Surrogate-model predictions for possibly hypothetical materials (not simulated directly):

1. Ga6Sn2P (gallium tin phosphide) in P-62m: ML-DFT (r2SCAN) bandgap calculated with spin–orbit coupling (SOC) 0.00 eV
2. Al6Ga2GeS10 in I-42d: ML-hybrid DFT (HSE06) bandgap calculated with spin–orbit coupling (SOC) 2.76 eV
3. Rh8SiO14 in Pmc2_1: ML-hybrid DFT (HSE06) bandgap calculated with spin–orbit coupling (SOC) 1.96 eV
4. K2CdTiO4 (potassium cadmium titanium oxide) in Pmn2_1: ML-hybrid DFT (HSE06) bandgap calculated with spin–orbit coupling (SOC) 4.22 eV
5. Ca2In8Te (calcium indium telluride) in C2/m: ML-DFT (r2SCAN) bandgap calculated with spin–orbit coupling (SOC) 0.00 eV
6. Pt7InP2 (platinum indium phosphide) in I4/mmm: ML-DFT (r2SCAN) bandgap calculated with spin–orbit coupling (SOC) 0.00 eV
7. Be7BO7N in P6_3/m: ML-DFT (r2SCAN) bandgap calculated with spin–orbit coupling (SOC) 6.37 eV
8. Ta3Mg2N (tantalum magnesium nitride) in P4_132: ML-DFT (r2SCAN) bandgap calculated with spin–orbit coupling (SOC) 0.00 eV
9. LiThUO6 (lithium thorium uranium oxide) in P-1: ML-r2SCAN+U bandgap calculated with spin–orbit coupling (SOC) 1.69 eV
10. HfNbSb (hafnium niobium antimonide) in Pnma: ML-DFT (r2SCAN) bandgap calculated with spin–orbit coupling (SOC) 0.00 eV
11. RaYPd4Ge2Si2 in P4/mmm: ML-DFT (r2SCAN) bandgap calculated with spin–orbit coupling (SOC) 0.00 eV
12. KCu2ICl2 in P2_1/m: ML-r2SCAN+rVV10 bandgap calculated with spin–orbit coupling (SOC) 2.39 eV
13. Hf3Zr2Hg intermetallic in P4/mmm: ML-DFT (r2SCAN) bandgap calculated with spin–orbit coupling (SOC) 0.00 eV
14. RbTiCdAs2 (rubidium titanium cadmium arsenide) in P4_222: ML-DFT (r2SCAN) bandgap calculated with spin–orbit coupling (SOC) 0.18 eV
15. H9C14I7Cl6 in P-1: ML-hybrid DFT (HSE06) bandgap calculated with spin–orbit coupling (SOC) 2.93 eV
16. Au2Bi2Sn intermetallic in P6_3/mmc: ML-DFT (r2SCAN) bandgap calculated with spin–orbit coupling (SOC) 0.00 eV